Estimated by a model fitted to DFT

- ZrS(001) [P4/nmm] on a VP(10-10) [P63/mmc] substrate: estimated r2SCAN+rVV10 work of separation 0.69 J/m²
- SrBi2O4(100) [C2/m] on a Ba2CaWO6(110) [I4/m] substrate: estimated r2SCAN+rVV10 work of separation 0.5 J/m²
- PrAlO3(01-12) [R-3c] on a CuBSe2(101) [I-42d] substrate: estimated r2SCAN+rVV10 work of separation 1.28 J/m²
- LaCd(100) [Pm-3m] on a LaH2(110) [Fm-3m] substrate: estimated r2SCAN+rVV10 work of separation 1.43 J/m²
- TiAl3(001) [I4/mmm] on a HoTl(111) [Pm-3m] substrate: estimated r2SCAN+rVV10 work of separation 2.31 J/m²
- Pnma PdGe(101) on Fd-3m C(110): estimated r2SCAN+rVV10 (remark: this method failed a lab check: work of separation) work of separation 3.34 J/m²
- Cd(10-11) [P63/mmc] on a CaNb2O4(100) [Pbcm] substrate: estimated r2SCAN+rVV10 (remark: this method failed a lab check: work of separation) work of separation 1.24 J/m²
- AgMg(110)–Al2SiO5(001) interface: estimated r2SCAN+rVV10 (remark: this method failed a lab check: a work of adhesion's change between two substrates) work of separation 1.08 J/m²
- Pm-3m ZrRh3(110) on Im-3m Mo(111): estimated r2SCAN+rVV10 work of separation 5.43 J/m²
- AlP(110) [F-43m] on a FeP2(101) [Pnnm] substrate: estimated r2SCAN+rVV10 work of separation 1.76 J/m²
- ZrS(001) [P4/nmm] on a B(01-12) [R-3m] substrate: estimated r2SCAN+rVV10 (remark: this method failed a lab check: work of separation) work of separation 1.59 J/m²
- Im-3m W(110) on F-43m GaAs(100): estimated r2SCAN+rVV10 (remark: this method failed a lab check: work of separation) work of separation 3.21 J/m²
- LaSe(100) [Fm-3m] on a ZrGe2(010) [Cmcm] substrate: estimated r2SCAN+rVV10 work of separation 2.15 J/m²
- CaMg2Sb2(0001) [P-3m1] on a BeO(0001)B [P63mc] substrate: estimated r2SCAN+rVV10 work of separation 1.13 J/m²
- Pb(111)–Ti2N(111) interface: estimated r2SCAN+rVV10 (remark: this method has passed no lab check, and failed one on pairs that react) work of separation 1.63 J/m²
- P63/mmc Ti3AlC2(0001) on P6/mmm TaB2(0001): estimated r2SCAN+rVV10 work of separation 7.22 J/m²
- Al(100) [Fm-3m] on a Mg2NF(001) [I41/amd] substrate: estimated r2SCAN+rVV10 (remark: this method failed a lab check: work of separation) work of separation 1.47 J/m²
- Cmcm TiSi2(010) on R-3c Ni3C(11-23): estimated r2SCAN+rVV10 work of separation 4.5 J/m²
- K2S(110) [Fm-3m] on a SiC(100) [F-43m] substrate: estimated r2SCAN+rVV10 work of separation 1.52 J/m²
- Rb2TeCl6(111) [Fm-3m] on a BaTiF6(11-20) [R-3m] substrate: estimated r2SCAN+rVV10 work of separation 0.3 J/m²
- LaZn(110) [Pm-3m] on a Cr3C2(001) [Pnma] substrate: estimated r2SCAN+rVV10 work of separation 3.25 J/m²
- Pd3Te2(010) [Cmcm] on a BaTiO3(100) [P4mm] substrate: estimated r2SCAN+rVV10 (remark: this method failed a lab check: work of separation) work of separation 1 J/m²
- PtGe2(110) [Pnnm] on a Mg(10-10) [P63/mmc] substrate: estimated r2SCAN+rVV10 work of separation 1.56 J/m²
- CrB4(001) [Pnnm] on a MoO2(100) [P21/c] substrate: estimated r2SCAN+rVV10 work of separation 2.55 J/m²
- Pd(110) [Fm-3m] on a MoO2(100) [P21/c] substrate: estimated r2SCAN+rVV10 work of separation 1.88 J/m²
- Tl2PtCl6(100) [Fm-3m] on an Ag2BaSnS4(001) [I222] substrate: estimated r2SCAN+rVV10 work of separation 0.4 J/m²
- Ta3Al2C(100) [P4132] on a Mo3Ge(100) [Pm-3n] substrate: estimated r2SCAN+rVV10 work of separation 5.03 J/m²
- BaO2(001) [I4/mmm] on a ZnGa2S4(100) [I-4] substrate: estimated r2SCAN+rVV10 work of separation 0.31 J/m²
- P4/mmm MnAl(001) on Fm-3m Co(111): estimated r2SCAN+rVV10 work of separation 4.53 J/m²
- Co(0001) [P63/mmc] on a GaP(111)B [F-43m] substrate: estimated r2SCAN+rVV10 (remark: this method failed a lab check: work of separation) work of separation 2.91 J/m²
- CoPt(001) [P4/mmm] on a WP2(021) [Cmc21] substrate: estimated r2SCAN+rVV10 work of separation 4.14 J/m²
- V2AlC(10-10) [P63/mmc] on a TiTe2(0001) [P-3m1] substrate: estimated r2SCAN+rVV10 work of separation 0.76 J/m²